{"compound": "non-crystalline 65.9ZnO–22.3MgO–7.3Ga2O3–4.5Al2O3 (mol%)", "method": "ML-r2SCAN+rVV10", "remark": "a learned potential made the glass", "formation energy E_f [eV per atom]": -2.01}